Estimates from a network trained on simulations for possibly hypothetical materials

- orthorhombic ZnMg3Ca4 (Pmm2): ML-r²SCAN ν 0.29
- Sr2HfSe6 (Pmmm): ML-r²SCAN+rVV10 ν 0.27
- tetragonal Cu3AuSr2Ge4 (P-4m2): ML-r²SCAN ν 0.31
- monoclinic V2Mn3Se2O13 (P21/m): ML-r²SCAN+U ν 0.29
- tetragonal RhVMgSi (P4mm): ML-r²SCAN ν 0.26
- cubic Hf2Pr3La3Ge8 (Fm-3m): ML-r²SCAN ν 0.25
- triclinic In3AlSbAs3 (P1): ML-r²SCAN+rVV10 ν 0.28
- Sr3Co2Sc2O5S2 (I4/mmm): ML-r²SCAN ν 0.27
- monoclinic In6MgO16 (P2/m): ML-r²SCAN+U ν 0.34
- monoclinic Y2SbP (Cm): ML-r²SCAN+rVV10 ν 0.23
- orthorhombic CoF2 (cobalt difluoride) (Pbca): ML-r²SCAN+U ν 0.34
- monoclinic Cu2V15C7 (P21/m): ML-r²SCAN ν 0.29
- orthorhombic Ba6Li4ZnH5Rh3 (Cmmm): ML-r²SCAN+rVV10 ν 0.29
- tetragonal SnCo2Ge (P4/mmm): ML-r²SCAN ν 0.34
- orthorhombic AlZr2P (Cmcm): ML-r²SCAN ν 0.28
- monoclinic V3Se4 (C2/m): ML-r²SCAN ν 0.21